Estimates for ideal, clean interfaces

Compound; Functional; Remark; Work of separation [J/m²]
In(101) on TaB(101) (CrB structure); ML-predicted r²SCAN+rVV10; this method has passed no lab check, and failed one on pairs that react; 2.39
Na(110) with an YH2(111) overlayer; ML-predicted r²SCAN+rVV10; -; 0.55